Machine-learning estimates, not calculations

Formula & Functional & Ideal work of separation [J m⁻²] \\
\hline
Cmc21 MoP2(010) on P63/mmc Mg(10-10) & ML-r²SCAN+rVV10 & 2.29 \\